Estimated by a model fitted to DFT

With estimated HSE06, we obtain for B on Si's site next to Ga on C's site in 4H-SiC a binding energy associated with B_Si(0) + Ga_C(+2) → B_Si–Ga_C(+2) of 2.4 eV.

With ML-HSE06, we obtain for the nearest-neighbour configuration of interstitial N and K at an interstitial site in B1 MgO a binding energy (positive if they attract) (Fermi level at the valence band's top) of -0.81 eV.